Compound; Symmetry; Case; Method; Change of net moment [μB]
MgPtSb2; P4/nmm; neutral Pt vacancy, Pt-rich; ML-r²SCAN+rVV10; 0.00
Sr2La6Ga3IrPt5; P1; neutral Ir vacancy, Ir-rich; ML-r2SCAN; 0.00
Am3BiO3; C2/m; neutral O vacancy, O-rich; ML-r2SCAN; 1.12
Ti4HRh7; I212121, No. 24; neutral Rh vacancy (V_Rh), Rh-rich; ML-r2SCAN; 0.00